Estimates, from a fitted model

Take the ML-estimated static dielectric constant of Sn$_3$(BiS$_3$)$_4$ to be 31.5. Take the ML-estimated band gap of Ag$_2$Ga$_2$SiSe$_6$ to be 2.32 electron volts. Take the ML-estimated formation energy of Te0.97Se0.03 to be -0.01 eV/atom. Take the ML-estimated incompressibility of ordered ZrSn$_{0.5}$Ge$_{0.5}$ to be 118 GPa. Take the ML-estimated band gap of AgGa$_{0.2}$In$_{0.8}$Te$_2$ (silver gallium indium telluride) to be 1.15 electron volts. Take the ML-estimated highest phonon frequency of KSi3IO9 to be 129 meV. Take the ML-estimated shear wave velocity of Sc$_2$Cd$_3$Si$_3$O$_{12}$ to be 3.52 km s⁻¹. Take the ML-estimated highest phonon frequency of K7Sn2Br15 to be 25.4 meV. Take the ML-estimated mean atomic volume of BaMg$_{1.8}$Co$_{0.2}$Si$_2$O$_7$ to be 13.5 Å^3. Take the ML-estimated band gap of PbLaO$_2$F to be 3.59 electron volts. Take the ML-estimated elastic constant C44 of Sr$_{21}$Ru$_8$Bi$_7$C$_{12}$ (strontium ruthenium bismuth carbide) to be 22.6 GPa. Take the ML-estimated phonon thermal conductivity of TbSiRu to be 12.6 W/(m K).